Estimated by a model fitted to DFT

## B<sub>6</sub>P(0001)/4H SiC(0001)A
estimated r2SCAN+rVV10 results
separation work: 4.23 J m⁻²

## P-3m1 SiTe2(0001) on P63mc MgTe(10-10)
estimated r2SCAN+rVV10 results
remark: this method failed a lab check: work of separation
separation work: 0.26 J m⁻²

## Tb(0001)/Zr<sub>3</sub>Te(101)
estimated r2SCAN+rVV10 results
separation work: 2.32 J m⁻²

## Os(0001)/anti-anatase-type Mo<sub>2</sub>N(001) stack
estimated r2SCAN+rVV10 results
remark: this method has passed no lab check, and failed one on pairs that react
ideal work of separation (W<sub>sep</sub>): 4.24 J m⁻²

## Gd<sub>2</sub>BiO<sub>2</sub>(103)/Mg<sub>2</sub>Si(111)
estimated r2SCAN+rVV10 results
remark: this method failed a lab check: work of separation
separation work: 1.02 J m⁻²

## I4/mcm W2B(211) on I4/mmm ZrAl3(001)
estimated r2SCAN+rVV10 results
separation work: 3.99 J m⁻²

## P63/mmc Pt2Si3(0001) on Pnma Cr3C(010)
estimated r2SCAN+rVV10 results
separation work: 4.94 J m⁻²

## Co<sub>2</sub>AlSi<sub>2</sub>(0001)/Ta(110)
estimated r2SCAN+rVV10 results
separation work: 4.46 J m⁻²

## P21/m Ir4Si5(100) on P63mc Ru7B3(0001)
estimated r2SCAN+rVV10 results
separation work: 4.1 J m⁻²

## Nb<sub>3</sub>Pt(110)/cubic HfO<sub>2</sub>(110)
estimated r2SCAN+rVV10 results
remark: this method failed a lab check: work of separation
separation work: 2.74 J m⁻²

## Al(111)/MgPdF<sub>6</sub>(01-12)
estimated r2SCAN+rVV10 results
remark: this method failed a lab check: work of separation
separation work: 4.09 J m⁻²

## BaMoO<sub>4</sub>(001)/tetragonal BaTiO<sub>3</sub>(110)
estimated r2SCAN+rVV10 results
separation work: 0.92 J m⁻²

## Ce(111)/lithium metasilicate-type Li<sub>2</sub>SiO<sub>3</sub>(100) stack
estimated r2SCAN+rVV10 results
remark: this method failed a lab check: a work of adhesion's change between two substrates
ideal work of separation (W<sub>sep</sub>): 0.96 J m⁻²

## P4/mmm PdHg(111) on Pm-3m SrZrO3(110)
estimated r2SCAN+rVV10 results
remark: this method failed a lab check: work of separation
separation work: 0.94 J m⁻²

## R-3 ZnSnF6(01-12) on R-3 CaMgC2O6(10-11)
estimated r2SCAN+rVV10 results
separation work: 0.64 J m⁻²

## Ti<sub>3</sub>AlN(111)/B<sub>6</sub>P(0001)
estimated r2SCAN+rVV10 results
remark: this method failed a lab check: work of separation
separation work: 4.79 J m⁻²

## Sb<sub>2</sub>Te<sub>2</sub>Se(0001)/monoclinic HfZrO<sub>4</sub>(001) [ferroelectric hafnia (100)]
estimated r2SCAN+rVV10 results
separation work: 0.36 J m⁻²

## P42/mnm V8N(100) on P42/mnm CoGa3(001)
estimated r2SCAN+rVV10 results
separation work: 3.94 J m⁻²

## Ir<sub>2</sub>Si(100)/ScSe(100)
estimated r2SCAN+rVV10 results
separation work: 3.28 J m⁻²

## P4/mmm TaRu(101) on Pmmn TaNi3(100)
estimated r2SCAN+rVV10 results
separation work: 5.05 J m⁻²

## YGa<sub>2</sub>(11-20)/Ge<sub>4</sub>As<sub>2</sub>Te<sub>7</sub>(0001)
estimated r2SCAN+rVV10 results
remark: this method failed a lab check: work of separation
separation work: 0.97 J m⁻²

## V(110)/SrCaGe(001)
estimated r2SCAN+rVV10 results
remark: this method failed a lab check: work of separation
separation work: 1.97 J m⁻²

## Ni(111)/Si-terminated W5Si3-type W<sub>5</sub>Si<sub>3</sub>(110) stack
estimated r2SCAN+rVV10 results
remark: this method has passed no lab check, and failed one on pairs that react
ideal work of separation (W<sub>sep</sub>): 4.35 J m⁻²

## Pb<sub>2</sub>O<sub>3</sub>(100)/HfSe<sub>3</sub>(001)
estimated r2SCAN+rVV10 results
separation work: 0.36 J m⁻²